Ag₂Al₇ intermetallic [C2/m], (101̄) face by ML-DFT (r2SCAN) -> work function φ 4.2 eV